# Predictions of a model fitted to DFT for possibly hypothetical materials (not first-principles results)

Ca2SnO4(010) [Pbam] covered by ZnGa2O4(100) [Fd-3m] by ML-r²SCAN+rVV10 with HSE06 band edges -> valence band discontinuity ΔEv (positive if higher in ZnGa2O4) -0.63 eV
BeTe(110) [F-43m] covered by AlGaAs2(100) [P-4m2] [zincblende (110)], lattice match 2 by ML-r²SCAN+rVV10 with HSE06 band edges -> valence band discontinuity ΔEv (positive if higher in AlGaAs2) 0.13 eV
I41/amd LuPO4(110) on Fm-3m LiF(100) by ML-r²SCAN+rVV10 with HSE06 band edges -> valence band discontinuity ΔEv (positive if higher in LuPO4) 1.79 eV
R-3 CrI3(0001) on Fd-3m Ge(100) by ML-r²SCAN+rVV10 with HSE06 band edges -> valence band discontinuity ΔEv (positive if higher in CrI3) -1.21 eV
Pmc21 AlInN2(100) [wurtzite (11-20)] on Pm-3m BaSnO3(110) by ML-r²SCAN+rVV10 with HSE06 band edges -> valence band discontinuity ΔEv (positive if higher in AlInN2) 1.76 eV
Fm-3m RbI(110) on P42/mnm MnF2(100) by ML-r²SCAN+rVV10 with HSE06 band edges -> valence band discontinuity ΔEv (positive if higher in RbI) 0.39 eV
Ga2Se3(010) [Cc] covered by TiO2(101) [I4_1/amd] by ML-r²SCAN+rVV10 with HSE06 band edges -> valence band discontinuity ΔEv (positive if higher in TiO2) -2.87 eV
SrY2O4(001) [Pnma] covered by YF3(101) [Pnma] by ML-r²SCAN+rVV10 with HSE06 band edges -> valence band discontinuity ΔEv (positive if higher in YF3) -3.67 eV
BaCu2Se2(100) [Pnma] covered by BaTe(100) [Fm-3m] by ML-r²SCAN+rVV10 with HSE06 band edges -> valence band discontinuity ΔEv (positive if higher in BaTe) -0.29 eV
Sb2Se3(101) [Pnma] covered by InSb(110) [F-43m] by ML-r²SCAN+rVV10 with HSE06 band edges -> valence band discontinuity ΔEv (positive if higher in InSb) 0.95 eV
Cu2WS4(001) [I-42m] covered by RbSmSe2(10-14) [R-3m] by ML-r²SCAN+rVV10 with HSE06 band edges (remark: 4f levels left out) -> valence band discontinuity ΔEv (positive if higher in RbSmSe2) 1.41 eV
I-42d CuGaSe2(101) on P2/c ScTaO4(010) by ML-r²SCAN+rVV10 with HSE06 band edges -> valence band discontinuity ΔEv (positive if higher in CuGaSe2) 3.11 eV
XeF3(11-1) [P2_1/c] covered by LaOF(001) [P4/nmm] by ML-r²SCAN+rVV10 with HSE06 band edges -> valence band discontinuity ΔEv (positive if higher in LaOF) 1.70 eV
Sb2S3(100) [Pnma] covered by LiZnN(110) [F-43m] by ML-r²SCAN+rVV10 with HSE06 band edges -> valence band discontinuity ΔEv (positive if higher in LiZnN) 0.48 eV
Fm-3m Cs2GeF6(111) on Fd-3m ZnGa2O4(111), fit 2 by ML-r²SCAN+rVV10 with HSE06 band edges -> valence band discontinuity ΔEv (positive if higher in Cs2GeF6) -4.60 eV
In2Ge2O7(111) [C2/m] covered by ZnSe(110) [F-43m], lattice match 2 by ML-r²SCAN+rVV10 with HSE06 band edges -> valence band discontinuity ΔEv (positive if higher in ZnSe) 2.46 eV
MgGeAs2(110) [I-42d] covered by AgAlS2(103) [I-42d] by ML-r²SCAN+rVV10 with HSE06 band edges -> valence band discontinuity ΔEv (positive if higher in AgAlS2) -1.12 eV
InSe(0001) [P6_3/mmc] covered by AgCu2PS4(010) [Pmn2_1] by ML-r²SCAN+rVV10 with HSE06 band edges -> valence band discontinuity ΔEv (positive if higher in AgCu2PS4) -0.22 eV
Fm-3m Ba2MgWO6(111) on Fdd2 PtF4(110) by ML-r²SCAN+rVV10 with HSE06 band edges -> valence band discontinuity ΔEv (positive if higher in Ba2MgWO6) 0.84 eV
Ca2PI(0001) [R-3m] covered by CaMoO4(101) [I4_1/a] by ML-r²SCAN+rVV10 with HSE06 band edges -> valence band discontinuity ΔEv (positive if higher in CaMoO4) -2.03 eV
Fm-3m MgO(100) on Aea2 Si2CN4(100) by ML-r²SCAN+rVV10 with HSE06 band edges -> valence band discontinuity ΔEv (positive if higher in MgO) -1.07 eV
La2O3(110) [Ia-3] covered by MgTe2(100) [Pa-3] by ML-r²SCAN+rVV10 with HSE06 band edges -> valence band discontinuity ΔEv (positive if higher in MgTe2) 1.48 eV
P4/nmm LiOH(001) on P-31m SrSb2O6(10-12) by ML-r²SCAN+rVV10 with HSE06 band edges -> valence band discontinuity ΔEv (positive if higher in LiOH) 0.78 eV
FeSe2(010) [Pnnm] covered by KHgF3(110) [Pm-3m], lattice match 2 by ML-r²SCAN+rVV10 with HSE06 band edges -> valence band discontinuity ΔEv (positive if higher in KHgF3) -1.38 eV